Surrogate-model predictions

Task: estimate the surrogate HSE06 result for a complex of lanthanum replacing a hafnium atom and tin at a hafnium site in polar orthorhombic HfO2 (remark: shallow levels aren't counted).
Answer: +1/0 ionization level above the VBM 0.61 eV

Task: estimate the ML-predicted r2SCAN result for vacancy-assisted Si on O sites (with V_O), q = -2 in ZrO2 (monoclinic).
Answer: activation energy for migration 2.97 eV

Q: What does ML-predicted HSE06 give for the nearest-neighbour pair of one Li atom in place of a host Mg atom and one Mn atom in an interstitial position in rock-salt MgO?
A: The binding energy associated with Li_Mg(-1) + Mn_i(+2) → Li_Mg–Mn_i(+1) is 1.47 eV.

Q: What does ML-predicted r2SCAN give for vacancy-mediated Na diffusion in TaN (P-6m2) (WC-type, on N's site, paired with a vacancy of N)?
A: The diffusion barrier is 4.37 eV.

Q: What does ML-estimated HSE06 give for P on Ga's site next to S on As's site in zinc-blende GaAs (F-43m)?
A: The fixed-charge binding energy (q = +1) is 0.84 eV.

Task: estimate the surrogate r2SCAN result for P atom at an interstitial site with charge 0 in Si2N2O (Cmc21) (orthorhombic).
Answer: hopping barrier for long-range diffusion 1.03 eV

Task: estimate the surrogate HSE06 result for the nearest-neighbour pair of a single As atom replacing Si and an extra Mn atom between lattice sites in silicon.
Answer: stabilization energy of the pair in As_Si(+1) + Mn_i(0) + e⁻ → As_Si–Mn_i(0) 0.36 eV

Task: estimate the ML-HSE06 result for the Br_N substitutional defect as a nearest neighbour of the Be-on-B substitution in bulk hexagonal BN.
Answer: complex binding energy for total charge +1 3.14 eV

Task: estimate the ML-estimated HSE06 result for a nearest-neighbor pair of niobium on the aluminum site and manganese substituting for aluminum in θ-Al2O3.
Answer: binding energy for Mn_Al(+1) + Nb_Al(+2) → Mn_Al–Nb_Al(+3) -0.82 eV

Task: estimate the ML-HSE06 result for Ga substituting for Ge in the first coordination shell of Zn on the Ge sublattice in rutile GeO2.
Answer: stabilization energy of the pair in Ga_Ge(0) + Zn_Ge(+1) → Ga_Ge–Zn_Ge(+1) 0.56 eV

Task: estimate the ML-r2SCAN result for the 0 state of As substituting C and migrating via a C vacancy in SiC (F-43m) (3C).
Answer: migration barrier 4.39 eV

Q: What does estimated HSE06 give for substitutional As on the Ga sublattice paired with a Cu atom at an interstitial site in β-Ga2O3 (C2/m)?
A: The pair binding energy at total charge +3 is -0.55 eV.

Task: estimate the surrogate HSE06 result for Ge on Zn's site next to Sc on Zn's site in wurtzite ZnO.
Answer: E_B (neutral) 0.14 eV

Q: What does ML-estimated HSE06 give for Cl replacing a N atom paired with a Cr_i interstitial in wurtzite AlN (P63mc) (remark: shallow levels aren't counted)?
A: The +4/+3 level, VBM-referenced is 1.2 eV.

Task: estimate the ML-r2SCAN result for the Bi interstitial in charge state +1 in InGaAs2 (P-4m2) (ordered zinc-blende).
Answer: hopping barrier for long-range diffusion 0.9 eV

Task: estimate the ML-predicted r2SCAN result for interstitially diffusing Zr [+4] in wurtzite BeO.
Answer: long-range migration barrier 2.77 eV